ML-HSE06 + spin-orbit coupling predicts that InP/In0.25Al0.75As0.375Sb0.625 on InP(001) (remark: this method failed a lab check) has a ΔEv (first layer relative to the second layer) of -0.78 eV.
ML-HSE06 + spin-orbit coupling predicts that the In0.25Ga0.75As0.6875Sb0.3125/GaAs interface (substrate: ZnSe0.1875Te0.8125(110)) (remark: this method failed a lab check) has a ΔEv (first layer relative to the second layer) of 0.15 eV.